Estimates for ideal, clean interfaces

formula  method  remark  work of separation [J/m2]
orthorhombic Ti3B4 (001)/zircon-type CaCrO4 (110) interface  ML-predicted r²SCAN+rVV10  this method failed a lab check: work of separation  2
chalcopyrite CuAlTe2 (110)/tetragonal CdSnP2 (110) interface  ML-predicted r²SCAN+rVV10  -  1.32
cubic ZrB12 (100)/orthorhombic perovskite NaMgF3 (010) interface  ML-predicted r²SCAN+rVV10  this method failed a lab check: work of separation  1.04
face-centered cubic Rh (110)/cubic GaN (110) interface  ML-predicted r²SCAN+rVV10  this method failed a lab check: work of separation  2.69
tetragonal TiSb2 (110)/cubic RbF (100) interface  ML-predicted r²SCAN+rVV10  this method failed a lab check: work of separation  0.3
body-centered cubic Mo (111)/cubic ZnS (100) interface  ML-predicted r²SCAN+rVV10  this method failed a lab check: work of separation  2.56
Cd (0001) on top of wurtzite-structured BeO (10−10)  ML-predicted r²SCAN+rVV10  this method failed a lab check: a work of adhesion's change between two substrates  0.39
cubic LaS (100)/hexagonal PtSb (10-10) interface  ML-predicted r²SCAN+rVV10  -  1.48
cubic ScS (100)/SiO2 (100) [I-42d] interface  ML-predicted r²SCAN+rVV10  this method failed a lab check: work of separation  1.94
Fe (110) on top of C (001) (diamond type)  ML-predicted r²SCAN+rVV10  this method failed its lab check  3.7
trigonal Ta2C (01-11)/orthorhombic LaRh (010) interface  ML-predicted r²SCAN+rVV10  -  2.54
P63mc InN(11-20) on F-43m InAs(110)  ML-predicted r²SCAN+rVV10  -  1.32
Fm-3m Li2Te(111) on R-3m CaGa2As2(10-14)  ML-predicted r²SCAN+rVV10  -  0.6
P42/mnm SnO2(110) on Pm-3m PbTiO3(110)  ML-predicted r²SCAN+rVV10  -  1.4
β-Co (110)/orthorhombic CaSO4 (001) interface  ML-predicted r²SCAN+rVV10  this method failed a lab check: work of separation  0.58
CuPd (110) on top of orthorhombic perovskite-structured LaGaO3 (100)  ML-predicted r²SCAN+rVV10  this method failed a lab check: a work of adhesion's change between two substrates  1.45
rhombohedral MgB9N (0001)/orthorhombic PbBr2 (001) interface  ML-predicted r²SCAN+rVV10  -  0.53
hexagonal LaZn5 (10-10)/AlB2-type ThNi2 (0001) interface  ML-predicted r²SCAN+rVV10  -  3.59
pyrite-type PdAs2 (110)/rhombohedral Ca2PI (10-14) interface  ML-predicted r²SCAN+rVV10  this method failed a lab check: work of separation  0.84
cubic FeNi3 (110)/tetragonal Zr3GeO8 (001) interface  ML-predicted r²SCAN+rVV10  this method failed a lab check: work of separation  1.98
cubic CsPbCl3 (110)/hexagonal ZnO (11-20) interface  ML-predicted r²SCAN+rVV10  -  0.6
P21/c LaTaO4(001) on Pnnm OsSb2(110)  ML-predicted r²SCAN+rVV10  -  0.61
Pnma Sr2Si(001) on P4mm PbTiO3(100)  ML-predicted r²SCAN+rVV10  -  1.67
hexagonal close-packed Os (10-11)/MAX-phase Zr2InN (0001) interface  ML-predicted r²SCAN+rVV10  -  5.71
Fm-3m Pb(111) on I4/mmm ZrH2(101)  ML-predicted r²SCAN+rVV10  -  1.44
hexagonal YGa2 (0001)/rhombohedral Al2O3 (0001) interface  ML-predicted r²SCAN+rVV10  this method failed a lab check: work of separation  2.08
P63/mmc Re(10-10) on P63/mmc SrAgP(10-14)  ML-predicted r²SCAN+rVV10  this method failed a lab check: work of separation  2.36
tetragonal Nb4N5 (100)/trigonal MgI2 (0001) interface  ML-predicted r²SCAN+rVV10  this method failed a lab check: work of separation  0.5
cubic LaPt2 (100)/marcasite-type NiSb2 (010) interface  ML-predicted r²SCAN+rVV10  -  2.25
orthorhombic Y3Ge4 (001)/cubic TmMg (100) interface  ML-predicted r²SCAN+rVV10  -  2.56
hexagonal TiSe (10-10)/cubic Mo3Si (100) interface  ML-predicted r²SCAN+rVV10  -  2.49
cubic FeNi3 (110)/orthorhombic Zn2SnO4 (010) [spinel (110)] interface  ML-predicted r²SCAN+rVV10  this method failed a lab check: work of separation  2.69